Machine-learning estimates, not calculations

Calculations on a TaTe4(100)/NbAs2(001) junction with ML-r2SCAN+rVV10 yield a work of separation of 1.2 J/m².

Calculations on a Hf(10-11)/Si(111) junction with ML-r2SCAN+rVV10 (remark: this method failed a lab check: work of separation) yield a work of separation of 3.5 J/m².

Calculations on a Pd(100)/SrSb2O6(10-12) junction with ML-r2SCAN+rVV10 (remark: this method failed a lab check: work of separation) yield a work of separation of 1.4 J/m².

Calculations on a TaN(10-11) (P-6m2)/Co2MnGa(110) junction with ML-r2SCAN+rVV10 yield a work of separation of 4.3 J/m².

Calculations on a Sc5Si3(10-10)/MgBr2(0001) junction with ML-r2SCAN+rVV10 (remark: this method failed a lab check: work of separation) yield a work of separation of 0.4 J/m².

Calculations on a LaZn5(10-10)/BaMg2P2(10-11) junction with ML-r2SCAN+rVV10 (remark: this method failed a lab check: work of separation) yield a work of separation of 1.2 J/m².

Calculations on the BaO-ended cubic perovskite-structured BaTiO3(001)–Sb(0001) interface with ML-r2SCAN+rVV10 (remark: this method failed a lab check: a work of adhesion's change between two substrates) yield a work of separation of 0.4 J/m².

Calculations on a Bi3Se4(0001)/SrSe(100) junction with ML-r2SCAN+rVV10 (remark: this method failed a lab check: work of separation) yield a work of separation of 0.3 J/m².

With ML-r2SCAN+rVV10, we obtain for a Mg2Sn(111)/Sb2Se3(100) junction a work of separation of 0.5 J/m².

With ML-r2SCAN+rVV10, we obtain for a SrBiO3(10-1)/ScNiSb(110) junction a work of separation of 3.1 J/m².

With ML-r2SCAN+rVV10, we obtain for F-43m AlAs(100) on P-3m1 SrMg2Sb2(0001) a work of separation of 1.1 J/m².

With ML-r2SCAN+rVV10, we obtain for a K(100)/RuAl(110) junction a work of separation of 1.2 J/m².

Calculations on a RhTe(10-11)/NiSi(001) junction with ML-r2SCAN+rVV10 yield a work of separation of 2.7 J/m².

Calculations on a Pd(100)/Ga2Te5(101) junction with ML-r2SCAN+rVV10 (remark: this method failed a lab check: work of separation) yield a work of separation of 2.6 J/m².

Calculations on a TbHg(100)/CaTiO3(010) junction with ML-r2SCAN+rVV10 (remark: this method failed a lab check: work of separation) yield a work of separation of 2.8 J/m².

Calculations on a Cu3TaTe4(100)/Ba2ZrO4(001) junction with ML-r2SCAN+rVV10 yield a work of separation of 0.8 J/m².

With ML-r2SCAN+rVV10, we obtain for a TbHg(100)/NaMgF3(001) junction (remark: this method failed a lab check: work of separation) a work of separation of 0.9 J/m².

Calculations on a NiAl(111)/Ni3Sn4(100) junction with ML-r2SCAN+rVV10 yield a work of separation of 3.4 J/m².

With ML-r2SCAN+rVV10, we obtain for an YbSi2(11-20)/TiSe2(0001) junction a work of separation of 0.8 J/m².

Calculations on a Cu2SnTe3(101)/Ti(0001) junction with ML-r2SCAN+rVV10 yield a work of separation of 2.9 J/m².

With ML-r2SCAN+rVV10, we obtain for Pnma Ir2Si(001) on P6/mmm ZrB2(10-11) a work of separation of 4 J/m².

With ML-r2SCAN+rVV10, we obtain for Fd-3m MgSc2S4(100) on R-3 MnTiO3(01-12) a work of separation of 1.1 J/m².

Calculations on a Ti5Si3(0001)/MgPd(111) junction with ML-r2SCAN+rVV10 yield a work of separation of 3.8 J/m².

With ML-r2SCAN+rVV10, we obtain for an Er2O2Se(01-11)/ZnO(11-20) junction a work of separation of 1.2 J/m².